Machine-learning estimates, not calculations

Within estimated r2SCAN+rVV10, P-3m1 La2O2Se(0001) on Fm-3m Na2Se(111) is found to have an ideal work of separation of 0.4 J/m².
Within estimated r2SCAN+rVV10, P-3m1 NiTe2(0001) on F-43m ZnS(111)A (remark: this method failed a lab check: work of separation) is found to have an ideal work of separation of 0.4 J/m².